{"compound": "ordered KMg0.5Cd0.5Br3", "space_group": "R3", "method": "ML-r2SCAN+rVV10", "conduction-band effective mass [m₀]": 0.39}
{"compound": "CaMg3Cd3CuF16", "space_group": "P-1", "method": "ML-r2SCAN", "conduction-band effective mass [m₀]": 31}